Neither calculated nor measured, every value below is a machine-learned model's estimate of what the named method would find. Some random noise has been added.

Based on surrogate r²SCAN+rVV10, the relaxed work of separation (cost per unit area of detaching the film, with the impurity on the more favourable face) for Na(110) on polar orthorhombic hafnia-structured ZrO2(210) with an amount of hydrogen equivalent to 1.11 ML between them (remark: this method failed a lab check: a work of adhesion's change between two substrates) is estimated at 1.2 J m-2.
Within surrogate r²SCAN+rVV10, the relaxed work of adhesion for Cu(111) on ZrN(110) with titanium at 0.18 monolayer coverage between them (remark: this method has passed no lab check, and failed one on pairs that react) comes to 2.6 J m-2.
For the impurity-modified work of separation of Al3Sc(111) bonded to B-terminated HfB2(0001) with hydrogen at 12.7 atoms per nm² in between (remark: this method has passed no lab check, and failed one on pairs that react), surrogate r²SCAN+rVV10 yields 1.2 J m-2.
Based on surrogate r²SCAN+rVV10, the relaxed separation work for an interface holding aluminum at a dose of 7.0e14 cm^-2 between Os(0001) and rutile-structured GeO2(110) (remark: this method failed a lab check: a work of adhesion's change between two substrates) is estimated at 2.3 J m-2.
For Au(111) on C49-structured TiSi2(010) with boron impurities at 4.0e14 cm⁻² between them (remark: this method has passed no lab check, and failed one on pairs that react), we find the surrogate r²SCAN+rVV10 relaxed work of adhesion to be about 2.1 J m-2.
Checked the surrogate r²SCAN+rVV10 film-substrate work of separation (including relaxation, with the impurity remaining on the surface where it is more stable) for TiN(001) on NbB(010) with 4.8 atoms/nm² of oxygen trapped beneath the film (remark: this method has passed no lab check, and failed one on pairs that react) and got 1.6 J m-2.
Surrogate r²SCAN work of separation for the interface between Cu(111) and RhSi(001) containing 8.0 atoms of aluminum per square nanometre (remark: not checked against measurements): 2.39 J m-2.
Method: surrogate r²SCAN+rVV10; property: relaxed work of separation (cost per unit area of detaching the film, with the impurity on the more favourable face); structure: the Ru(0001)/BaO-terminated BaSnO3(001) interface with 9.8 atoms/nm² of fluorine (remark: this method failed a lab check: a work of adhesion's change between two substrates); value: 1.32 J m-2.
Estimated relaxed film-substrate work of separation for an interface holding 8.8e14 nitrogen atoms per square centimetre between Mg(0001) and Ti-terminated Ti2GaC(0001) (remark: this method has passed no lab check, and failed one on pairs that react) (surrogate r²SCAN+rVV10): 3.4 J m-2.
According to surrogate r²SCAN+rVV10, the work of separation (relaxed, with the impurity staying on whichever surface gives the lower energy) for W(110) deposited over 4.7 atoms of hydrogen per square nanometre on IrO2(100) (remark: this method has passed no lab check, and failed one on pairs that react) equals 3.83 J m-2.
Turning to an overlayer of CuAu(101) on Li3PO4(110) with carbon impurities at 1.0e15 cm⁻² at the buried interface (remark: this method failed a lab check: a work of adhesion's change between two substrates), the surrogate r²SCAN+rVV10 relaxed work of separation amounts to 0.5 J m-2.
We consider Au(111) deposited over 6.5 atoms/nm² of fluorine on Ti-terminated Ti2SC(0001) (remark: this method has passed no lab check, and failed one on pairs that react), for which the surrogate r²SCAN+rVV10 relaxed separation work is about 1.4 J m-2.
Our surrogate r²SCAN+rVV10 estimate of the interfacial work of separation (both surfaces relaxed, impurity retained by the one that binds it more strongly) for Cr(110) in contact with N-terminated Ti3AlN(001) across an interface containing chlorine at 3.0 atoms per nm² (remark: this method has passed no lab check, and failed one on pairs that react) is about 1.7 J m-2.
For Si2N2O(010) covered first with titanium at a dose of 1.0e15 cm^-2 and then with In(101) (remark: not checked against measurements), we find the surrogate r²SCAN work of separation (relaxed, with the impurity staying on whichever surface gives the lower energy) to be 2.28 J m-2.
In this work, the work of adhesion (energy per area to part the interface into relaxed surfaces, leaving the impurity where the energy is lower) for Co(0001) on CaF2(111) with 3.9 atoms/nm² of hydrogen trapped beneath the film (remark: this method failed a lab check: a work of adhesion's change between two substrates) at the surrogate r²SCAN+rVV10 level is 0.50 J m-2.
Note on a film of W(110) on AlF3(01-12) with 4.2 atoms of zirconium per square nanometre at the interface (remark: not checked against measurements): relaxed separation work with surrogate r²SCAN is 0.8 J m-2.
The surrogate r²SCAN+rVV10 number for the interfacial work of separation (both surfaces relaxed, impurity retained by the one that binds it more strongly) of the interface between Sn(100) and C54-structured TiSi2(010) containing 5.7e14 fluorine atoms per square centimetre (remark: this method has passed no lab check, and failed one on pairs that react) is about 0.78 J m-2.
For a system consisting of a film of TiAl(101) on Hf-terminated SrHfO3(010) with 1.1e15 aluminum atoms per square centimetre at the interface (remark: not checked against measurements), the surrogate r²SCAN relaxed work of separation (cost per unit area of detaching the film, with the impurity on the more favourable face) is 0.5 J m-2.
